These calculated values have been blurred a little, so none is exact

When a defect pair of niobium at the tin position and a tin vacancy defect in rutile SnO2 is calculated with approximate HSE06 (remark: the host may rearrange around Nb_Sn–v_Sn(0); Nb_Sn–v_Sn can rearrange into a lower defect; the host may rearrange around v_Sn(-1); v_Sn can rearrange into a lower defect), the binding energy (> 0 is attractive) for (Nb_Sn-Vac_Sn) (q = 0) from Nb_Sn (q = +1) + Vac_Sn (q = -1) is 2.49 eV.